Surrogate-model predictions for materials that may not exist.

Within ML-r2SCAN+rVV10, the single-layer WSSe (Se side down)/Cu(111) interface is found to have a work per unit area to rigidly separate the interface of 0.73 J m⁻². Within ML-r2SCAN meta-GGA, amorphous Sr57Te22La21 oxynitride with 27% N (remark: a learned potential made the glass) is found to have a formation energy of -2.21 eV atom⁻¹. Within ML-r2SCAN meta-GGA, Zr4Ru7Si6 in No. 229 is found to have a formation enthalpy of -0.86 eV atom⁻¹. CdAl2S4 in Pc was studied in ML-r2SCAN meta-GGA, where its average LTC at 300 K excluding isotope scattering, from r2SCAN Boltzmann transport calculations equals 4.7 W/(m·K). Pmmm KAuO2(010) on C2/c Ba2ZnO3(001) was studied in ML-r2SCAN+rVV10 (remark: this method failed a lab check), where its interfacial work of separation equals 0.55 J m⁻². a Tl(0001) coating on β-YF3-type YF3(111) was studied in ML-r2SCAN+rVV10 (remark: this method failed a lab check), where its interfacial work of separation equals 0.35 J m⁻². Pm-3m TiIr3(100) on R-3c GaF3(10-14) was studied in ML-r2SCAN+rVV10 with HSE06 band edges (remark: this method failed a lab check), where its Schottky barrier to the conduction band equals 1.98 eV. Within ML-r2SCAN meta-GGA, a neutral missing As atom in La2TiAs3 in No. 10 (under arsenic-rich conditions) is found to have an energy of formation of 3.27 eV. Within ML-r2SCAN+U, the (01-1) surface of FeSbF6 in P-1 (from the bulk band edges) is found to have an ionization potential of 7.26 eV. Within ML-r2SCAN meta-GGA, Sc3CoNi8 in R3m is found to have a predicted band-gap energy of 0.00 eV. K2GaInTe4 in No. 131 was studied in ML-r2SCAN meta-GGA, where its average LTC at 300 K excluding isotope scattering, from r2SCAN Boltzmann transport calculations equals 1.19 W/(m·K). Within ML-r2SCAN meta-GGA, the (11-20) facet of GeO2 in No. 180 is found to have an ionization potential of 8.34 eV. The (101) facet of LaPt5Zr2 in No. 139 was studied in ML-r2SCAN meta-GGA, where its vacuum work function equals 3.98 eV. CuHg3 in P63/mmc was studied in ML-r2SCAN meta-GGA, where its K0 equals 56 GPa. The (100) facet of Ba3TaP4 in No. 62 was studied in ML-r2SCAN+rVV10, where its vacuum work function equals 3.09 eV. Within ML-r2SCAN meta-GGA, Mn5Zn2N6 in No. 62 is found to have a plasma energy ħω_p of 1.53 eV. a Pd(001) coating on lithium metasilicate-type Li2SiO3(100) was studied in ML-r2SCAN+rVV10 with HSE06 band edges, where its Schottky barrier to the conduction band equals 3.72 eV. Within ML-r2SCAN, quasi-harmonic to first order, Mg2NbN3 in P42/mmc is found to have an αV/3 at 300 K (r2SCAN) of 6.0 ppm/K. Within ML-r2SCAN meta-GGA, YAg3OBr4 in No. 129 (remark: without LO-TO splitting) is found to have a highest-frequency Γ mode without LO–TO splitting of 524 1/cm. Sc2SiBi2Te4S3 in No. 1 (calculated at 300 K) was studied in ML-r2SCAN+rVV10, where its κL (isotopically pure) equals 1.78 W/(m·K). Within ML-r2SCAN+rVV10, BL P2S3 (SG #2) (remark: this method failed a lab check) is found to have a work of adhesion of 0.231 J m⁻². Hf3Mn2Cu in No. 123 was studied in ML-r2SCAN meta-GGA, where its formation enthalpy equals -0.07 eV atom⁻¹. As10H4Cl2N2Se in P-1 was studied in ML-HSE06 hybrid DFT, where its predicted band-gap energy equals 2.05 eV. Within ML-r2SCAN meta-GGA, the (10-12) surface of Mg4SnC3 in P63/mmc is found to have a vacuum work function of 3.51 eV. Ca2Cr3O8 in No. 186 was studied in ML-r2SCAN+U (remark: without LO-TO splitting), where its highest-frequency Γ mode without LO–TO splitting equals 706 1/cm. Within ML-r2SCAN meta-GGA, amorphous La80B20 (remark: a learned potential made the glass; the modulus is about 15% above a fully relaxed glass's) is found to have a modulus of elasticity in tension of 29.6 GPa. Within ML-DFT (PBEsol), OsSb2Se in No. 14 is found to have a shear modulus of elasticity of 65 GPa. Within ML-r2SCAN+rVV10, KGe3Te4 in No. 65 is found to have a K0 of 39.4 GPa. Within ML-r2SCAN meta-GGA, Sm on an InAlP2(001) substrate is found to have a specific interface energy γi of -3.09 J m⁻². SrSnSe2S6 in No. 139 was studied in ML-r2SCAN meta-GGA, where its formation enthalpy equals -0.51 eV atom⁻¹. Ca2ZrN2 in No. 15 was studied in ML-r2SCAN meta-GGA, where its K0 equals 83 GPa. melt-quenched amorphous La0.45Bi0.28Ta0.27O1.77 was studied in ML-r2SCAN+rVV10 (remark: a learned potential made the glass), where its formation energy equals -2.98 eV atom⁻¹.